Estimated by a model fitted to DFT

{"formula": "orthorhombic CsCuO(110)/chalcopyrite AgAlTe2(101) interface", "xc": "ML-r2SCAN+rVV10", "separation work [J m⁻²]": 0.4}
{"formula": "tetragonal MoSi2(001)/bcc Nb(111) interface", "xc": "ML-r2SCAN+rVV10", "separation work [J m⁻²]": 4.5}
{"formula": "CaCu5-type ThIr5(11-21)/hexagonal Nb3Se4(10-10) interface", "xc": "ML-r2SCAN+rVV10", "separation work [J m⁻²]": 2.3}
{"formula": "tetragonal TiAl3(112)/α-SnWO4(010) interface", "xc": "ML-r2SCAN+rVV10", "remark": "this method failed a lab check: work of separation", "separation work [J m⁻²]": 0.9}
{"formula": "β′-TaRu(110)/cubic PbSe(100) interface", "xc": "ML-r2SCAN+rVV10", "remark": "this method failed a lab check: work of separation", "separation work [J m⁻²]": 2.1}
{"formula": "cubic Rb2SnCl6(100)/tetragonal BaS3(100) interface", "xc": "ML-r2SCAN+rVV10", "separation work [J m⁻²]": 0.3}
{"formula": "Im-3m Fe(111) on Fm-3m Cs2GeF6(111)", "xc": "ML-r2SCAN+rVV10", "remark": "this method failed a lab check: work of separation", "separation work [J m⁻²]": 0.4}
{"formula": "tetragonal TaAs(103)/zinc-blende BeTe(110) interface", "xc": "ML-r2SCAN+rVV10", "remark": "this method failed a lab check: work of separation", "separation work [J m⁻²]": 0.3}
{"formula": "R3c BiAlO3(11-20) on Fm-3m RbI(110)", "xc": "ML-r2SCAN+rVV10", "separation work [J m⁻²]": 0.6}
{"formula": "cubic LaH2(110)/cubic BaSnO3(100) interface", "xc": "ML-r2SCAN+rVV10", "remark": "this method failed a lab check: work of separation", "separation work [J m⁻²]": 2.8}
{"formula": "P63/mmc Zr2InN(0001) on Fm-3m CoSi2(111)", "xc": "ML-r2SCAN+rVV10", "separation work [J m⁻²]": 4.2}
{"formula": "orthorhombic BaI2(101)/TiO2(101) [P42/mnm] interface", "xc": "ML-r2SCAN+rVV10", "separation work [J m⁻²]": 0.5}